# Learned estimates of DFT results for known or invented materials

ML-r2SCAN with spin–orbit coupling run on Ba₄TeSe₃ in Cmmm finished: valence-band spin-splitting coefficient α = 0.000 eV Å
ML-r2SCAN with spin–orbit coupling run on C5H13BrN2F2S in P21/m finished: valence-band spin-splitting coefficient α = 0.000 eV Å
ML-r2SCAN with spin–orbit coupling run on KTh₂(PO₄)₃ in R-3c finished: valence-band spin-splitting coefficient α = 0.000 eV Å
ML-r2SCAN with spin–orbit coupling run on Rb₄Na₃LiH₈S₈ in P6₃/mmc finished: valence-band spin-splitting coefficient α = 0.000 eV Å
ML-r2SCAN with spin–orbit coupling run on C14H10Ni2N2O9 in C2/c finished: valence-band spin-splitting coefficient α = 0.000 eV Å
ML-r2SCAN with spin–orbit coupling run on C₂₄H₃₇AuBr₄O₁₀ in P-1 finished: valence-band spin-splitting coefficient α = 0.000 eV Å
ML-r2SCAN with spin–orbit coupling run on cesium silver calcium chloride (CsAgCaCl₄) in P2₁/m finished: valence-band spin-splitting coefficient α = 0.000 eV Å
ML-r2SCAN with spin–orbit coupling run on K₂N₂SeO₅ in Pnma finished: valence-band spin-splitting coefficient α = 0.000 eV Å
ML-r2SCAN with spin–orbit coupling run on CsNdP4O12 in P21 finished: valence-band spin-splitting coefficient α = 0.076 eV Å
ML-r2SCAN with spin–orbit coupling run on TlBr₂I in Pnna finished: valence-band spin-splitting coefficient α = 0.000 eV Å
ML-r2SCAN with spin–orbit coupling run on yttrium zinc telluride (Y₄ZnTe₇) in P-3m1 finished: valence-band spin-splitting coefficient α = 0.000 eV Å
ML-r2SCAN with spin–orbit coupling run on Au12H14BiBr5N2 in P21/c finished: valence-band spin-splitting coefficient α = 0.000 eV Å
ML-r2SCAN with spin–orbit coupling run on Ac₆H₉O₉Mo₃ in P-1 finished: valence-band spin-splitting coefficient α = 0.000 eV Å
ML-r2SCAN with spin–orbit coupling run on Ca3GeI8 in R-3m finished: valence-band spin-splitting coefficient α = 0.000 eV Å
ML-r2SCAN with spin–orbit coupling run on scandium hafnium oxide (Sc₄Hf₃O₁₂) in P-1 finished: valence-band spin-splitting coefficient α = 0.000 eV Å
ML-r2SCAN with spin–orbit coupling run on RbBaPO4 in Pnma finished: valence-band spin-splitting coefficient α = 0.000 eV Å